Estimates, from a fitted model

For each compound: ML-estimated energy gap [electronvolts]; ML-estimated volume per atom [Å³]
Sr2NaGaO4: 4.46 14.47
AsPOs: 0.96 15.64
EuTa0.02Nb0.98O4: 4.55 12.69
Rb1.98Cs0.02S: 2.63 38.3
Sr3Sn(SbSe4)2: 0.92 28.2
H1.99Cl0.01: 13.93 13.88
KBi(MoO4)2: 2.97 14.93
LaN5Zr3: 1.65 13.50